## SrMnPdSi2 in I-4m2
ML-r²SCAN results
shear-wave speed cs: 3.23 km s⁻¹

## RaMg₂As₂ in P3̄m1
ML-r2SCAN+rVV10 results
shear-wave speed cs: 2.65 km s⁻¹

## Ti5Si3N in P63/mcm
ML-r²SCAN results
shear-wave speed cs: 5.35 km s⁻¹

## Bi3GaO7 in P212121
ML-r2SCAN+U results
shear-wave speed cs: 2.36 km s⁻¹

## Y2Ag3Cu in P63/mmc
ML-r²SCAN results
shear-wave speed cs: 1.94 km s⁻¹

## NiIrSn2 in Pnnm
ML-r²SCAN results
shear-wave speed cs: 2.29 km s⁻¹

## HfRuIrPt in F4̄3m
ML-r²SCAN results
shear-wave speed cs: 2.69 km s⁻¹

## Sr2RuO5 in Cmce
ML-r²SCAN results
shear-wave speed cs: 2.93 km s⁻¹

## BiTeSe in C2/m
ML-r²SCAN results
shear-wave speed cs: 1.32 km s⁻¹

## Sc4PdCu2Al in R-3m
ML-r²SCAN results
shear-wave speed cs: 2.81 km s⁻¹

## MgCoIn₂ in Imm2
ML-r²SCAN results
shear-wave speed cs: 2.25 km s⁻¹

## YAgOTe in P4/nmm
ML-r²SCAN results
shear-wave speed cs: 2.27 km s⁻¹

## Y₃Cu₂ in R3̄
ML-r²SCAN results
shear-wave speed cs: 1.53 km s⁻¹

## Mn₂ZrSi₄O₁₂ in P4/nbm
ML-r2SCAN+U results
shear-wave speed cs: 4.25 km s⁻¹

## Ta₂Ga₅FeRu₂ in Ibam
ML-r²SCAN results
shear-wave speed cs: 2.72 km s⁻¹

## ScTi₄Rh₅ in P4/mmm
ML-r²SCAN results
shear-wave speed cs: 2.24 km s⁻¹

## Al₄Ru₅In in P4/mmm
ML-r²SCAN results
shear-wave speed cs: 3.48 km s⁻¹

## Cs₂Cu₃GeF₁₂ in P2₁/c
ML-r²SCAN results
shear-wave speed cs: 2.05 km s⁻¹

## VW₄Hg₃ in Immm
ML-r²SCAN results
shear-wave speed cs: 1.60 km s⁻¹

## RbNiI₃ in P6₃/mmc
ML-r2SCAN+U+rVV10 results
shear-wave speed cs: 1.080 km s⁻¹

## Ba2AlWO6 in I4/mmm
ML-r2SCAN+U results
shear-wave speed cs: 3.46 km s⁻¹

## Zr₂ZnIn₅ in Pbam
ML-r²SCAN results
shear-wave speed cs: 2.30 km s⁻¹

## AgSc2Mo3O12 in P-1
ML-r2SCAN+U results
shear-wave speed cs: 2.62 km s⁻¹

## Sr₃Mn₃Zn₃Cu₃P₇ in Pm
ML-r²SCAN results
shear-wave speed cs: 2.95 km s⁻¹

## ScCo₆As₆ in Immm
ML-r²SCAN results
shear-wave speed cs: 3.44 km s⁻¹

## Y₃MgRuIr₂Ga₂ in Amm2
ML-r²SCAN results
shear-wave speed cs: 2.12 km s⁻¹

## AgNi₂OsO₆ in R3
ML-r2SCAN+U results
shear-wave speed cs: 2.54 km s⁻¹

## Sc₃ZnN in Cmcm
ML-r²SCAN results
shear-wave speed cs: 3.93 km s⁻¹

## RbB₂ in Imma
ML-r²SCAN results
shear-wave speed cs: 2.36 km s⁻¹

## Hf₂RhCu in Cmcm
ML-r²SCAN results
shear-wave speed cs: 1.97 km s⁻¹

## LaRu2GaGe in P4/nmm
ML-r²SCAN results
shear-wave speed cs: 2.11 km s⁻¹

## CrNb2S6 in C2/m
ML-r2SCAN+rVV10 results
shear-wave speed cs: 2.36 km s⁻¹